Surrogate-model predictions

Formula  Method  Remark  Work of separation [J/m²]
SiTe2(0001) (P-3m1) on top of InGaSb2(100) (P-4m2) [zincblende (110)]  surrogate r2SCAN+rVV10  this method failed a lab check: work of separation  0.2
TaP(101) (I41md) on top of BaZnOS(010) (Cmcm)  surrogate r2SCAN+rVV10  this method failed a lab check: work of separation  0.8
LuPd(100) (Pm-3m) on top of MnSb(10-10) (P63/mmc)  surrogate r2SCAN+rVV10  -  2.4
BaCeO3(001) (Pnma) on top of MgH2(100) (P42/mnm)  surrogate r2SCAN+rVV10  -  1.2
Ca(001)–ZnGa2O4(001) interface  surrogate r2SCAN+rVV10  this method failed a lab check: a work of adhesion's change between two substrates  1.8
HfSi(210) (Pnma) on top of RuSi(110) (P213)  surrogate r2SCAN+rVV10  this method failed a lab check: work of separation  3
XeF3(11-1) (P21/c) on top of MgO(100) (Fm-3m)  surrogate r2SCAN+rVV10  -  0.9
Zn(0001) (P63/mmc) on top of RbHoSe2(10-11) (R-3m)  surrogate r2SCAN+rVV10  this method failed a lab check: work of separation  0.5
CaF2(111) (Fm-3m) on top of TlSbTe2(0001) (R-3m)  surrogate r2SCAN+rVV10  -  0.2
Y2C3(100) (I-43d) on top of NdHg(100) (Pm-3m)  surrogate r2SCAN+rVV10  -  2.5
Fm-3m TbAs(100) on Cmcm CaAg(001)  surrogate r2SCAN+rVV10  -  1.4
La2Zr2O7(110) (Fd-3m) on top of ThO2(111) (Fm-3m)  surrogate r2SCAN+rVV10  -  0.9
NbN(100) (Fm-3m) on top of ZnAl2Te4(100) (I-4)  surrogate r2SCAN+rVV10  this method failed a lab check: work of separation  0.6
Ir2P(100) (Fm-3m) on top of Ru5Si3(010) (Pbam)  surrogate r2SCAN+rVV10  -  5
P6322 Ni3N(10-11) on I-42d MgGeP2(001)  surrogate r2SCAN+rVV10  this method failed a lab check: work of separation  3.5
I-42d ZnSnP2(100) on I4/mmm Sr3Ti2O7(001)  surrogate r2SCAN+rVV10  -  0.5
Tm(0001) (P63/mmc) on top of ThGe(100) (Fm-3m)  surrogate r2SCAN+rVV10  -  2.4
Ca(111) (Fm-3m) on top of PdTe2(0001) (P-3m1)  surrogate r2SCAN+rVV10  -  2.3
Sm(0001) (P63/mmc) on top of ZnGeN2(100) (Pna21)  surrogate r2SCAN+rVV10  this method failed a lab check: work of separation  2.9
Fm-3m Yb(100) on F-43m ZnS(100)  surrogate r2SCAN+rVV10  this method failed a lab check: work of separation  2.3
BaHI(001) (P4/nmm) on top of MnF2(100) (P42/mnm)  surrogate r2SCAN+rVV10  -  0.3
TiNb3O6(10-11) (R-3) on top of NaCl(110) (Fm-3m)  surrogate r2SCAN+rVV10  -  0.8
Ta(100) (Im-3m) on top of Mo5Ge3(100) (I4/mcm)  surrogate r2SCAN+rVV10  -  3.3
V3Si(110) (Pm-3n) on top of Mo(110) (Im-3m)  surrogate r2SCAN+rVV10  -  5.2